Surrogate-model predictions for materials that may not exist.

Q: What does ML-r²SCAN give for a RhBi/InGaP2(110) Schottky contact?
A: The interfacial energy per unit area (γ_int) is 0.28 J m-2.

Task: estimate the ML-r²SCAN result for a NbPd3/CdSe(0001) Schottky contact.
Answer: interfacial energy per unit area (γ_int) 0.74 J m-2

Task: estimate the ML-r²SCAN result for NiGe on 4H-SiC(0001).
Answer: interfacial energy per unit area (γ_int) 1.70 J m-2

Q: What does ML-r²SCAN give for a V3B2/GaP(001) Schottky contact?
A: The interfacial energy per unit area (γ_int) is 1.07 J m-2.

Task: estimate the ML-r²SCAN result for ErH2 on AlGaAs2(110).
Answer: interfacial energy per unit area (γ_int) 0.22 J m-2

Task: estimate the ML-r²SCAN result for TiRe on BP(110).
Answer: interfacial energy per unit area (γ_int) 0.87 J m-2

Task: estimate the ML-r²SCAN result for TiZn2 on ZnO(000-1).
Answer: interfacial energy per unit area (γ_int) -0.85 J m-2

Q: What does ML-r²SCAN give for Sc3CoC4 on 3C-SiC(001)?
A: The interfacial energy per unit area (γ_int) is 1.66 J m-2.

Q: What does ML-r²SCAN give for a TaPt3/Ga2AsSb(110) Schottky contact?
A: The interfacial energy per unit area (γ_int) is 0.66 J m-2.

Task: estimate the ML-r²SCAN result for a V3Rh/GaAs(110) Schottky contact.
Answer: interfacial energy per unit area (γ_int) 1.00 J m-2

Task: estimate the ML-r²SCAN result for Nb3Ga on diamond(110).
Answer: interfacial energy per unit area (γ_int) 3.24 J m-2

Task: estimate the ML-r²SCAN result for a HfZn2/AlP(001) Schottky contact.
Answer: interfacial energy per unit area (γ_int) 0.51 J m-2

Q: What does ML-r²SCAN give for a NbPtSi/InAlAs2(001) Schottky contact?
A: The interfacial energy per unit area (γ_int) is 1.23 J m-2.

Q: What does ML-r²SCAN give for Ca5Au2 on Si(001)?
A: The interfacial energy per unit area (γ_int) is -0.05 J m-2.

Task: estimate the ML-r²SCAN result for an IrO2/diamond(111) Schottky contact.
Answer: interfacial energy per unit area (γ_int) 2.37 J m-2

Q: What does ML-r²SCAN give for a TaCr2/In2AsP(001) Schottky contact?
A: The interfacial energy per unit area (γ_int) is 0.62 J m-2.

Q: What does ML-r²SCAN give for Zr2Ga on InGaP2(110)?
A: The interfacial energy per unit area (γ_int) is -0.50 J m-2.

Q: What does ML-r²SCAN give for a TaV2/InGaP2(110) Schottky contact?
A: The interfacial energy per unit area (γ_int) is -0.19 J m-2.

Task: estimate the ML-r²SCAN result for a V2C/GaSb(110) Schottky contact.
Answer: interfacial energy per unit area (γ_int) 1.44 J m-2

Task: estimate the ML-r²SCAN result for a ScAs/AlGaAs2(001) Schottky contact.
Answer: interfacial energy per unit area (γ_int) 0.96 J m-2

Task: estimate the ML-r²SCAN result for a SrVO3/SiGe(110) Schottky contact.
Answer: interfacial energy per unit area (γ_int) -1.55 J m-2

Q: What does ML-r²SCAN give for LaSi on AlN(10-10)?
A: The interfacial energy per unit area (γ_int) is 1.62 J m-2.

Task: estimate the ML-r²SCAN result for an AgZn/InP(001) Schottky contact.
Answer: interfacial energy per unit area (γ_int) 0.63 J m-2

Q: What does ML-r²SCAN give for a TiNi2Ga/AlGaN2(0001) Schottky contact?
A: The interfacial energy per unit area (γ_int) is 1.25 J m-2.